{"formula": "Si/amorphous Hf0.9Pr0.1O1.95 interface", "xc": "ML-r2SCAN with hybrid band edges", "remark": "a learned potential made the glass; this method failed a lab check; 4f levels left out", "CBO (barrier for electrons) [eV]": 1.58}
{"formula": "GaN/amorphous In0.6Zn0.4O1.3 interface", "xc": "ML-r2SCAN with hybrid band edges", "remark": "a learned potential made the glass; this method failed a lab check", "CBO (barrier for electrons) [eV]": -1.59}
{"formula": "GaAs/amorphous SnO interface", "xc": "ML-r2SCAN with hybrid band edges", "remark": "a learned potential made the glass; this method failed a lab check", "CBO (barrier for electrons) [eV]": 1.08}
{"formula": "InGaP2/amorphous WO2 interface", "xc": "ML-r2SCAN with hybrid band edges", "remark": "a learned potential made the glass; this method failed a lab check", "CBO (barrier for electrons) [eV]": 0.81}
{"formula": "Ge/amorphous Si0.7Zn0.3O1.7 interface", "xc": "ML-r2SCAN with hybrid band edges", "remark": "a learned potential made the glass; this method failed a lab check", "CBO (barrier for electrons) [eV]": 3.05}
{"formula": "Si3Ge/amorphous Sc0.7Zr0.3O1.2N0.3 interface", "xc": "ML-r2SCAN with hybrid band edges", "remark": "a learned potential made the glass; this method failed a lab check", "CBO (barrier for electrons) [eV]": 1.37}
{"formula": "amorphous Ta0.9Sc0.1O2.4 on monolayer MoSe2", "xc": "ML-r2SCAN with hybrid band edges", "remark": "a learned potential made the glass; this method failed a lab check", "CBO (barrier for electrons) [eV]": 0.76}
{"formula": "monolayer MoS2/amorphous Tm0.5P0.5O1.22N0.52 interface", "xc": "ML-r2SCAN with hybrid band edges", "remark": "a learned potential made the glass; this method failed a lab check; 4f levels left out", "CBO (barrier for electrons) [eV]": 2.99}
{"formula": "Ge/amorphous B0.8Mg0.2O1.4 interface", "xc": "ML-r2SCAN with hybrid band edges", "remark": "a learned potential made the glass; this method failed a lab check", "CBO (barrier for electrons) [eV]": 4.45}
{"formula": "GaSb/amorphous Al0.6Bi0.4O1.5 interface", "xc": "ML-r2SCAN with hybrid band edges", "remark": "a learned potential made the glass; this method failed a lab check", "CBO (barrier for electrons) [eV]": 1.19}
{"formula": "amorphous HoScO3 on 4H-SiC", "xc": "ML-r2SCAN with hybrid band edges", "remark": "a learned potential made the glass; this method failed a lab check; 4f levels left out", "CBO (barrier for electrons) [eV]": 0.25}
{"formula": "amorphous Ge0.7Zr0.3O2 on GaN", "xc": "ML-r2SCAN with hybrid band edges", "remark": "a learned potential made the glass; this method failed a lab check", "CBO (barrier for electrons) [eV]": 1.39}
{"formula": "GaN/amorphous Ti0.8Sc0.2O1.9 interface", "xc": "ML-r2SCAN with hybrid band edges", "remark": "a learned potential made the glass; this method failed a lab check", "CBO (barrier for electrons) [eV]": 0.74}
{"formula": "Ge/amorphous AlO1.29N0.14 interface", "xc": "ML-r2SCAN with hybrid band edges", "remark": "a learned potential made the glass; this method failed a lab check", "CBO (barrier for electrons) [eV]": 2.56}
{"formula": "4H-SiC/amorphous LaO1.71Ba0.19 interface", "xc": "ML-r2SCAN with hybrid band edges", "remark": "a learned potential made the glass; this method failed a lab check", "CBO (barrier for electrons) [eV]": -0.05}
{"formula": "GaN/amorphous HoxMg1−xO (x = 0.6) interface", "xc": "ML-r2SCAN with hybrid band edges", "remark": "a learned potential made the glass; this method failed a lab check; 4f levels left out", "CBO (barrier for electrons) [eV]": 0.98}
{"formula": "GaN/amorphous Sr0.9Hf0.1O1.1 interface", "xc": "ML-r2SCAN with hybrid band edges", "remark": "a learned potential made the glass; this method failed a lab check", "CBO (barrier for electrons) [eV]": 1.20}
{"formula": "GaN/amorphous Zr0.8Ni0.2O1.8 interface", "xc": "ML-r2SCAN with hybrid band edges", "remark": "a learned potential made the glass; this method failed a lab check", "CBO (barrier for electrons) [eV]": 1.31}
{"formula": "monolayer MoS2/amorphous Zn0.6Mg0.4O0.73N0.18 interface", "xc": "ML-r2SCAN with hybrid band edges", "remark": "a learned potential made the glass; this method failed a lab check", "CBO (barrier for electrons) [eV]": 1.19}
{"formula": "monolayer MoS2/amorphous B0.8La0.2O1.5 interface", "xc": "ML-r2SCAN with hybrid band edges", "remark": "a learned potential made the glass; this method failed a lab check", "CBO (barrier for electrons) [eV]": 3.46}
{"formula": "SiGe3/amorphous Nb0.6Si0.4O2.3 interface", "xc": "ML-r2SCAN with hybrid band edges", "remark": "a learned potential made the glass; this method failed a lab check", "CBO (barrier for electrons) [eV]": 1.01}
{"formula": "4H-SiC/amorphous Ga0.5Hf0.5O1.27N0.32 interface", "xc": "ML-r2SCAN with hybrid band edges", "remark": "a learned potential made the glass; this method failed a lab check", "CBO (barrier for electrons) [eV]": 0.02}
{"formula": "monolayer WS2/amorphous Ga0.7Hf0.3O1.65 interface", "xc": "ML-r2SCAN with hybrid band edges", "remark": "a learned potential made the glass; this method failed a lab check", "CBO (barrier for electrons) [eV]": 0.48}
{"formula": "4H-SiC/amorphous B0.6In0.4O1.29N0.14 interface", "xc": "ML-r2SCAN with hybrid band edges", "remark": "a learned potential made the glass; this method failed a lab check", "CBO (barrier for electrons) [eV]": -0.60}